Estimated by a model fitted to DFT

With ML-estimated r2SCAN+rVV10, we obtain for a film of cubic Fe (100) on TaN (112̄0) (P6̄m2) an ideal work of separation (W_sep) of 4.2 J m⁻².
With ML-estimated r2SCAN+rVV10, we obtain for a film of hexagonal MoSe₂ (0001) on rhombohedral RbTbSe₂ (0001) an ideal work of separation (W_sep) of 0.27 J m⁻².
Calculations on a film of orthorhombic V₂B₃ (010) on cubic TiIr₃ (100) with ML-estimated r2SCAN+rVV10 yield an ideal work of separation (W_sep) of 5.62 J m⁻².
With ML-estimated r2SCAN+rVV10, we obtain for Pmmn Cu3Al(001) on P63/mmc Sm(0001) an ideal work of separation (W_sep) of 2.78 J m⁻².
Calculations on a film of cubic SrPd₂ (111) on rhombohedral ScCl₃ (0001) with ML-estimated r2SCAN+rVV10 (remark: this method failed a lab check: work of separation) yield an ideal work of separation (W_sep) of 0.53 J m⁻².
With ML-estimated r2SCAN+rVV10, we obtain for a film of orthorhombic P₂O₅ (100) on cubic PbS (110) an ideal work of separation (W_sep) of 0.21 J m⁻².
Calculations on Zr (0001) on zinc blende-type SiC (110) with ML-estimated r2SCAN+rVV10 (remark: this method failed its lab check) yield a separation work of 4 J m⁻².
Calculations on Li (110) on Y₂SiO₅ (1̄11) with ML-estimated r2SCAN+rVV10 (remark: this method failed a lab check: a work of adhesion's change between two substrates) yield a separation work of 1.22 J m⁻².
With ML-estimated r2SCAN+rVV10, we obtain for a film of hexagonal HfB₂ (112̄0) on cubic CaS (100) (remark: this method failed a lab check: work of separation) an ideal work of separation (W_sep) of 1.15 J m⁻².
With ML-estimated r2SCAN+rVV10, we obtain for a film of cubic LaMg₂ (111) on β-Zr₂N₂S (0001) (remark: this method failed a lab check: work of separation) an ideal work of separation (W_sep) of 2.16 J m⁻².
With ML-estimated r2SCAN+rVV10, we obtain for a film of cubic NiAl (111) on cubic SrCl₂ (110) (remark: this method failed a lab check: work of separation) an ideal work of separation (W_sep) of 0.76 J m⁻².
With ML-estimated r2SCAN+rVV10, we obtain for Pbca PdSe2(001) on R-3m LaCuO2(01-12) an ideal work of separation (W_sep) of 0.59 J m⁻².
With ML-estimated r2SCAN+rVV10, we obtain for a film of trigonal MgBr₂ (0001) on orthorhombic BaZnOS (001) an ideal work of separation (W_sep) of 0.23 J m⁻².
Calculations on a film of hexagonal Mo₂GaC (0001) on hexagonal Nb₅N₆ (101̄0) with ML-estimated r2SCAN+rVV10 yield an ideal work of separation (W_sep) of 4.52 J m⁻².
With ML-estimated r2SCAN+rVV10, we obtain for P63/m Nb3S4(10-10) on P63/mmc Be(0001) an ideal work of separation (W_sep) of 1.69 J m⁻².
Calculations on a film of fcc Ni (110) on tetragonal CuGaTe₂ (110) with ML-estimated r2SCAN+rVV10 (remark: this method failed a lab check: work of separation) yield an ideal work of separation (W_sep) of 2.53 J m⁻².